Fm-3m K2S(111) on P63mc CdBr2(0001) [4H polytype] by ML-r2SCAN+rVV10 with HSE06 band edges -> valence offset (film less substrate) 3.32 eV
La3Y2Hf5N10 (R-3m, rhombohedral) by ML-r2SCAN -> bulk modulus 204 GPa
lanthanum tantalate(112) surface (I41/a, tetragonal) by ML-r2SCAN+rVV10 -> ionization energy 6.99 eV
Sr2ScSbO6 (Fm-3m, cubic) by ML-r2SCAN -> mean lattice thermal conductivity with one isotope of each element at 300 K by the Boltzmann equation in r2SCAN 4.5 W/(m K)
Nb4C3S2 (P-3m1, trigonal) by ML-r2SCAN+D4 -> bulk modulus 100 GPa
RbBaTaSe4(101) surface (Pnma, orthorhombic), from the bulk band edges by ML-HSE06 -> ionization energy 5.35 eV
Sr4La4RuO12 (P321, trigonal) by ML-r2SCAN -> shear modulus 41.6 GPa
Sc3CoC4 on AlP(110) by ML-r2SCAN -> interface energy 0.20 J/m²
MgIn2Se2S2 (P1, triclinic), Mn_Mg by ML-r2SCAN+rVV10 with HSE06 band edges (remark: further charges may be stable) -> transition level above valence band (+1/0) 0.37 eV
Sc2Ta3Rh4 (P21/c, monoclinic) by ML-r2SCAN -> formation energy -0.64 eV per atom
Ag3Al/amorphous HfO2 by ML-r2SCAN (remark: a learned potential made the glass; this method failed a lab check) -> effective work function 3.76 eV
InP/AlGaAs (Al fraction 0.875) heterojunction (substrate: InP(001)) by ML-HSE06+SOC (remark: this method failed a lab check) -> hole barrier from the first layer into the second -0.14 eV
TaC (100)/single-layer BiOBr junction by ML-r2SCAN+rVV10 -> unrelaxed work of separation 0.47 J/m²
Bi (0001) coating on NaTaO3 (001) by ML-r2SCAN+rVV10 (remark: this method failed a lab check) -> work of separation 0.30 J/m²
Fm-3m Pt (100) contact to R-3m LiCoO2 (10-14) by ML-r2SCAN+rVV10 with HSE06 band edges (remark: this method failed a lab check) -> electron barrier 2.03 eV
amorphous Ga39Zn23In22Sn16 oxide by ML-r2SCAN+rVV10 (remark: a learned potential made the glass) -> density 5.99 g/cm³
Hf12Ni2Bi3As (P4322, tetragonal), Ni_As + As_Ni antisite pair, charge: 0 by ML-r2SCAN -> energy to exchange two nearby atoms 0.97 eV
LiCoGe2O6(210) surface (Pbca, orthorhombic) by ML-r2SCAN+rVV10 -> ionization energy 6.75 eV
Cu3Mo2O9 (P21/m, monoclinic) by ML-r2SCAN -> hole mass 13.4 m_e
melt-quenched amorphous Ga33Sb59Se8 by ML-HSE06 (remark: a learned potential made the glass) -> estimated gap without tail states 1.42 eV
melt-quenched amorphous MgO-GeO2-TiO2 (30 mol% GeO2 and 8 mol% TiO2, balance MgO) by ML-r2SCAN+rVV10 (remark: a learned potential made the glass) -> Young's modulus 110 GPa
TlCu3In6SiTe13 (P1, triclinic) by ML-r2SCAN -> formation energy -0.33 eV per atom
Zn3Mo2N4(10-14) surface (R-3m, rhombohedral) by ML-r2SCAN -> work function 4.13 eV
InWO4 (Cmmm, orthorhombic), In_W + W_In antisite pair, charge: 0 by ML-r2SCAN+U -> energy to exchange two nearby atoms 1.16 eV